Estimated by a model fitted to DFT

Q: What does estimated r2SCAN+rVV10 give for Co(0001) on Sr2TiO4(001) (K2NiF4 structure) (remark: this method failed a lab check: a work of adhesion's change between two substrates)?
A: The separation work is 1.06 J/m².

Q: What does estimated r2SCAN+rVV10 give for Cmmm Ta5B6(010) on Fm-3m LaSb(100)?
A: The ideal work of separation (W_sep) is 2.45 J/m².

Q: What does estimated r2SCAN+rVV10 give for the Sr (111)–Mo-ended MoB2 (0001) interface (remark: this method has passed no lab check, and failed one on pairs that react)?
A: The separation work is 2.06 J/m².

Task: estimate the estimated r2SCAN+rVV10 result for η′-Cu6Sn5 (001) on a hexagonal ScB2 (11-20) substrate.
Answer: ideal work of separation (W_sep) 3.03 J/m²